Learned estimates of DFT results (not calculations)

An isolated Hf impurity in Ir (iridium) (#139) was studied in ML-r²SCAN, where its heat of solution from its element equals -2.49 eV. MgAlFe2Si4As3 (#2) was studied in ML-HSEsol, where its electronic permittivity equals 18.8.